Calculated results with some random noise added

Migration of interstitial Zn in SiO2 (P3221) (α-quartz, charge +2) was studied in approximate r2SCAN, where its kinetic barrier to long-range diffusion (along [0 0 1]) equals 0.27 eV.
Within approximate r2SCAN, the In interstitial carrying total charge +1 in BN (P63/mmc) (hexagonal) is found to have a migration barrier (within the (0 0 1) plane) of 0.1 eV.
Mobile interstitial Zr, q = +4 in tetragonal SrTiO3 was studied in approximate r2SCAN, where its migration barrier (in all three dimensions) equals 3.1 eV.
The +1 state of interstitial Sb in InGaAs2 (ordered zinc-blende) was studied in approximate r2SCAN (remark: The search reached its limit of time before it had tried every likely hop, so a lower path is likelier than usual), where its migration enthalpy (along [1 0 0]) equals 1.19 eV.
Within approximate r2SCAN, As-site P with an adjacent As vacancy in charge state +1 in zinc-blende AlAs (remark: The lowest form's or the saddle's largest moves, in the smaller cell and then in HSE06, add up to over 0.8 Å, so HSE06's value is less sure) is found to have a long-range migration barrier (in all three dimensions) of 2.57 eV.
Si migration by the interstitial mechanism in ZnS (F-43m) (zinc-blende, charge +4) was studied in approximate r2SCAN (remark: In r2SCAN a form with the displaced host atom further from the guest, or the host further rearranged, lies up to 0.5 eV below the lowest compact form), where its diffusion barrier (in all three dimensions) equals 2.14 eV.
Within approximate HSE06, Zr migration by the interstitial mechanism in Al2O3 (C2/m) (θ-phase, charge +2) is found to have a migration barrier (along [0 0 1]) of 1.87 eV.
Within approximate r2SCAN, P_Si with a neighbouring V_Si in charge state +1 in 4H-SiC (remark: The program warned of excitonic_instability at the lowest form or on the highest hop, so an electronic state may not be the lowest; At the highest saddle the closed shell isn't the lowest electronic state; If the spin changes on the way, to 2 unpaired electrons, the barrier in r2SCAN could be as low as 5.53 eV; If the spin changes on the way, to 2 unpaired electrons, the barrier in HSE06 could be as low as 6.24 eV) is found to have a migration barrier (within the (0 0 1) plane) of 6.07 eV.
Within approximate HSE06, Zr_int carrying total charge +4 in CdTe (zinc-blende) is found to have an energy barrier for diffusion (excluding formation) (in all three dimensions) of 2 eV.
Mo_int with charge +1 in WS2 (P63/mmc) (bulk 2H, unpaired electrons: 5) was studied in approximate HSE06 (remark: r2SCAN's barrier changed by -0.10 eV from the smaller supercell to the larger, so it may not be converged in the cell's size), where its activation energy for migration (within the (0 0 1) plane) equals 0.57 eV.
Be atom at an interstitial site, q = +2 in Si3N4 (β-phase) was studied in approximate HSE06, where its activation energy for migration (along [0 0 1]) equals 0.22 eV.
K atom at an interstitial site in the +1 charge state in anatase TiO2 was studied in approximate r2SCAN, where its kinetic barrier to long-range diffusion (in all three dimensions) equals 1.6 eV.
La on the B site paired with a B vacancy carrying total charge -3 in zinc-blende BAs was studied in approximate HSE06, where its migration enthalpy (in all three dimensions) equals 2.79 eV.
Within approximate HSE06, the -1 state of P interstitial in HfO2 (monoclinic) is found to have a hopping barrier for long-range diffusion (within the (1 0 0) plane) of 1.54 eV.
Within approximate HSE06, Fe interstitial, q = +2 in rutile SnO2 (unpaired electrons: 4) (remark: In r2SCAN, at the highest saddle, a mostly filled level lies 0.29 eV above the host's conduction edge, so with that method's gap the defect may not hold this charge there) is found to have a migration barrier (along [0 0 1]) of 0.06 eV.
Interstitial Sb [+5] in HfZrO4 (ordered ferroelectric) was studied in approximate r2SCAN (remark: The r2SCAN search in the smaller supercell gave a path whose top lies 0.3 eV above this path's highest saddle in that same cell; In r2SCAN the search met a form with two or more host atoms on other elements' sites, 2.4 eV under the path's top), where its activation energy for migration (within the (0 1 0) plane) equals 2.5 eV.
The Ga_Ti-V_Ti pair in rock-salt TiN was studied in approximate r2SCAN (remark: The lowest form has the vacancy as far from the guest as the definition allows, so they may repel, and be kept together only by the definition), where its migration barrier (in all three dimensions) equals 4.01 eV.
Within approximate HSE06, Ti_Zr bound to a nearest-neighbour Zr vacancy [-4] in ZrO2 (P21/c) (monoclinic) is found to have a long-range migration barrier (along [0 0 1]) of 2.2 eV.
Within approximate HSE06, interstitially diffusing K in charge state +1 in La2O3 (hexagonal) is found to have a migration enthalpy (within the (0 0 1) plane) of 0.76 eV.
Within approximate HSE06, Cr interstitial with charge +3 in ZrSiO4 (zircon-type, unpaired electrons: 3) is found to have a rate-limiting migration barrier (along [0 0 1]) of 1.04 eV.
Ta interstitial carrying total charge +5 in InGaZnO4 (P2/m) (ordered crystalline) was studied in approximate HSE06 (remark: The r2SCAN search in the smaller supercell gave a path whose top lies 0.4 eV above this path's highest saddle in that same cell; In r2SCAN a form with the displaced host atom further from the guest, or the host further rearranged, lies up to 1.2 eV below the lowest compact form), where its migration barrier (along [0 1 0]) equals 1.65 eV.
Within approximate r2SCAN, Sn migration by the interstitial mechanism in Ga2O3 (C2/m) (β-phase, charge +4) (remark: r2SCAN's barrier changed by +0.36 eV from the smaller supercell to the larger, so it may not be converged in the cell's size; In r2SCAN a form with the displaced host atom further from the guest, or the host further rearranged, lies up to 0.5 eV below the lowest compact form) is found to have a migration barrier (along [0 0 1]) of 1.22 eV.
Within approximate r2SCAN, Mg_Rh–V_Rh pair in fcc Rh is found to have a long-range migration barrier (in all three dimensions) of 1.65 eV.
La_i in the +3 charge state in Si2N2O (Cmc21) (orthorhombic) was studied in approximate r2SCAN, where its hopping barrier for long-range diffusion (along [0 0 1]) equals 1.73 eV.
Interstitially diffusing Cu carrying total charge +2 in bixbyite Sc2O3 (unpaired electrons: 1) was studied in approximate r2SCAN, where its energy barrier for diffusion (excluding formation) (in all three dimensions) equals 0.95 eV.
Sb migration by the interstitial mechanism in Si (Fd-3m) (diamond-cubic, charge +1) was studied in approximate HSE06 (remark: In r2SCAN a form with the displaced host atom further from the guest, or the host further rearranged, lies up to 0.3 eV below the lowest compact form), where its migration barrier (in all three dimensions) equals 1.15 eV.
Within approximate HSE06, migration of interstitial Br in AlN (P63mc) (wurtzite, charge -1) (remark: r2SCAN's barrier changed by +0.30 eV from the smaller supercell to the larger, so it may not be converged in the cell's size) is found to have a migration energy (within the (0 0 1) plane) of 1.66 eV.
Within approximate r2SCAN, the Ti interstitial [+1] in germanium (unpaired electrons: 3) is found to have a migration energy (in all three dimensions) of 1.15 eV.
Within approximate r2SCAN, diffusing As interstitials in charge state -1 in hafnon, HfSiO4 is found to have a diffusion barrier (along [0 0 1]) of 0.92 eV.
Within approximate r2SCAN, silver migration by the interstitial mechanism in ZnTe (F-43m) (zinc-blende, charge +1) is found to have a migration enthalpy (in all three dimensions) of 0.17 eV.
Within approximate r2SCAN, Cu on the Zn site paired with a Zn vacancy, q = -2 in ZnSe (zinc-blende, unpaired electrons: 1) is found to have a migration barrier (in all three dimensions) of 1.34 eV.
Within approximate r2SCAN, the Mg_Cu–V_Cu complex in Cu (fcc) is found to have a migration barrier (in all three dimensions) of 0.57 eV.